Estimated by a model fitted to DFT

Task: estimate the surrogate r2SCAN+rVV10 result for a film of TiSi$_2$(021) (Cmcm) on CsCl-type YAg(110).
Answer: W$_{sep}$ 2.81 J m⁻²

Q: What does surrogate r2SCAN+rVV10 give for a film of cubic V$_3$Si(110) on antifluorite K$_2$Te(110) (remark: this method failed a lab check: work of separation)?
A: The W$_{sep}$ is 0.95 J m⁻².